Estimates, from a fitted model

For each compound: ML-estimated formation enthalpy [eV/atom]; ML-estimated volume per atom [Å³/atom]
PbMoU2Sr2O12, -2.88 15.32
N9PrTh6, -1.85 17.01
neptunium sulfide Np2S5 (space group P42/nmc), -1.54 20.9
neptunium oxide Np2O3 (space group P-3m1), -3.43 14.83
calcium plutonium oxide CaPuO3 (space group Pnma), -3.47 14.30
ThGeS4, -1.36 24.2
PuCu3 intermetallic, -0.11 16.11
uranium tin oxide U2SnO7, -3.01 14.31